Neither calculated nor measured, every value below is a machine-learned model's estimate of what the named method would find. Some random noise has been added.

Result for the niobium-niobium pair (Nb(i)–Nb(i)) in baddeleyite (zirconium oxide), ML-estimated HSE level, Eb (neutral pair from neutral constituents, positive = bound): -0.3 eV.
Density functional theory with ML-estimated HSE puts the binding energy (positive if they attract) (between neutral defects) for Ca incorporated on the Si sublattice neighboring a Ni interstitial defect in zinc-blende Si0.5Ge0.5 (ordered alloy phase) at 2.11 eV.
The table lists the ML-estimated HSE E_b for neutral pair from neutral constituents (positive = bound) for a titanium interstitial defect adjacent to a niobium interstitial defect in Ge (germanium) as 1.0 eV.
ML-estimated HSE puts the binding energy (positive if they attract) (between neutral defects) for the N–Sc complex (N_{i}–Sc_{W}) in 2H-WS2 at about 1.3 eV.
Modelling Zn occupying one Si site in the interfacial region of Cr₃Ge (A15)/SiGe(001) (remark: an idealized interface) with ML-estimated r²SCAN, one finds that the bulk-to-interface transfer energy (dopant energy at the best interface site minus that in the semiconductor) is -1.0 eV.
At the ML-estimated r2SCAN+rVV10 level, the film-substrate work of separation (including relaxation, with the impurity remaining on the surface where it is more stable) for Nb(110) on TiAl-terminated Ti₃AlN(111) with 9.7e14 atoms/cm² of B trapped beneath the film (remark: this method has passed no lab check, and failed one on pairs that react) is about 5.1 J/m².
Density functional theory with ML-estimated HSE puts the complex binding energy for neutral defects (positive = bound) for In on Si's site next to interstitial C in diamond cubic Si (Fd-3m) at 1.2 eV.
With the ML-estimated r²SCAN functional, the work of separation (relaxed separated slabs minus the joined interface, per unit area, with the impurity on its preferred side) for the Ga(010)/CoSi(001) boundary decorated with Cl at 0.38 monolayer coverage (remark: not checked against measurements) works out to 1.3 J/m².
The ML-estimated r²SCAN data give the dopant segregation energy (positive if the dopant prefers the semiconductor interior to every interface site) for a single Pd interstitial at the interface of Si(001) with an overlayer of a-Al₀.₆Ti₀.₄O₁.₇ (remark: an idealized interface; a learned potential made the glass) as -0.54 eV.
The ML-estimated r²SCAN value of the segregation energy per dopant atom for Al on the Ge sublattice where CaSi meets Ge(001) (remark: an idealized interface) is -0.57 eV.
The ML-estimated HSE data give the pairing energy (positive = bound) for neutral defects for a pair made of a N substitutional on O and a Ru substitutional on Ti in anatase TiO2 (I41/amd) as 1.53 eV.
The value we adopt for the ML-estimated HSE total binding energy (energy released on assembling the neutral cluster from isolated neutral defects) of the vacancy-centred InSe2V cluster in diamond-cubic Ge (Fd-3m) is 5.5 eV.
The ML-estimated HSE result for the interstitial trapping energy of the defect in diamond-cubic Ge (Fd-3m) made by adding Pt at an interstitial site to the SV complex (remark: all defects neutral) is 3.38 eV.
For the silver–tantalum complex (Ag_i–Ta_Ge) in zinc-blende Si0.5Ge0.5 (atomically ordered alloy), ML-estimated HSE gives the complex binding energy (positive if bound) for neutral pair from neutral constituents as 1.0 eV.
